These calculated values have been blurred a little, so none is exact

approximate HSE06 gives interstitial F next to interstitial H in InGaZnO4 [P2/m] (an ordered alloy) (remark: F_i–H_i(+2) is lower with its parts further apart; the host may rearrange around F_i–H_i(+2); F_i(+1) can rearrange into a lower defect; F_i can rearrange into a lower defect) a binding energy (positive if they attract) (F_i(+1) + H_i(+1) → F_i–H_i(+2)) of -0.13 eV.
approximate HSE06 predicts that the Sn_In-V_P complex in zinc-blende InP has a binding energy of the neutral pair of 1.67 eV.
approximate HSE06 gives the first-neighbour pair formed by one C atom in place of a host O atom and substitutional N on the O site in alpha-quartz SiO2 (remark: C_O–N_O(-1) has rearranged away from the named sites; C_O–N_O(-1) may not be converged) a fixed-charge binding energy (q = -1) of 1.15 eV.
approximate r2SCAN predicts that Zn on the Cu site paired with a Cu vacancy in Cu (fcc) has a migration enthalpy (in all three dimensions) of 0.52 eV.